Properties predicted by machine learning for possibly hypothetical materials:

When the (10-14) face of Mg1 O24 P6 Ti4 (R-3) (from the bulk band edges) is calculated with ML-HSE06, the ionization energy is 8.95 eV.

We ran ML-r2SCAN+rVV10 on Hg1 Te3 Zn2 (Cc) and found that its mean lattice thermal conductivity with one isotope of each element at 300 K by the Boltzmann equation in r2SCAN is 1.76 W/(m K).

We ran ML-r2SCAN with HSE06's shift on amorphous 48.6SiO2-35.8HfO2-9.8Y2O3-5.8Ta2O5 (mol%) (remark: a learned potential made the glass; this method failed a lab check) and found that its estimated Tauc gap is 5.50 eV.

When Mn12 Pa1 (I-4m2) is calculated with ML-r2SCAN, the bulk modulus is 69 GPa.